Estimated by a model fitted to DFT

CdSnAs<sub>2</sub>(100) covered by ZrCoBi(100); ML-r²SCAN+rVV10; ideal work of separation (W<sub>sep</sub>): 1.5 J m-2
Pm-3m LaPd3(100) on P63/mmc Hf(10-11); ML-r²SCAN+rVV10; ideal work of separation (W<sub>sep</sub>): 4.6 J m-2
Na<sub>3</sub>Sb(0001) covered by SrPd<sub>5</sub>(0001); ML-r²SCAN+rVV10 (remark: this method failed a lab check: work of separation); ideal work of separation (W<sub>sep</sub>): 2.1 J m-2
C54-structured TiSi<sub>2</sub>(010) covered by Be(0001); ML-r²SCAN+rVV10 (remark: this method has passed no lab check, and failed one on pairs that react); separation work: 2.6 J m-2